Estimates for ideal, clean interfaces

[estimated r2SCAN+rVV10] film of Nb6C5 (11-1) on zirconium dodecaboride (111): work of separation = 4.08 J/m²
[estimated r2SCAN+rVV10] film of V2B3 (010) on zirconium digermanide (010): work of separation = 4.12 J/m²
[estimated r2SCAN+rVV10] tungsten (110) on top of titanium disilicide (010) (C49 type) (remark: this method has passed no lab check, and failed one on pairs that react): work of separation = 5.18 J/m²
[estimated r2SCAN+rVV10] P21/c BaO2H2(001) on Pmn21 Cu2MgSiSe4(010): work of separation = 0.39 J/m²
[estimated r2SCAN+rVV10] film of hafnium diboride (11-20) on CoGa (111): work of separation = 4.52 J/m²
[estimated r2SCAN+rVV10] film of ruthenium diboride (001) on lithium fluoride (100) (remark: this method failed a lab check: work of separation): work of separation = 0.97 J/m²
[estimated r2SCAN+rVV10] film of gold(III) oxide (110) on strontium titanate (110): work of separation = 1.99 J/m²
[estimated r2SCAN+rVV10] lanthanum (111) on top of CrB-type tantalum monoboride (101) (remark: this method has passed no lab check, and failed one on pairs that react): work of separation = 2.99 J/m²
[estimated r2SCAN+rVV10] Nb(110) on RuO2(110) (rutile structure) (remark: this method has passed no lab check, and failed one on pairs that react): work of separation = 4.5 J/m²
[estimated r2SCAN+rVV10] Fm-3m TaC(100) on I-42m V3S(100): work of separation = 2.88 J/m²
[estimated r2SCAN+rVV10] film of Sc3InN (110) on SrBi2O4 (100) (remark: this method failed a lab check: work of separation): work of separation = 1.25 J/m²
[estimated r2SCAN+rVV10] Pnma Cr3C(001) on P4/mmm CuAu(110): work of separation = 3.9 J/m²
[estimated r2SCAN+rVV10] lanthanum (001) on top of B-ended aluminium diboride-type scandium diboride (11−21) (remark: this method has passed no lab check, and failed one on pairs that react): work of separation = 3.37 J/m²
[estimated r2SCAN+rVV10] film of HoMg (110) on thulium (10-10): work of separation = 2.03 J/m²
[estimated r2SCAN+rVV10] Cmcm ScGe2(021) on Fm-3m Al(110): work of separation = 1.84 J/m²
[estimated r2SCAN+rVV10] film of La2BiO2 (101) on magnesium chloride (0001) (remark: this method failed a lab check: work of separation): work of separation = 0.39 J/m²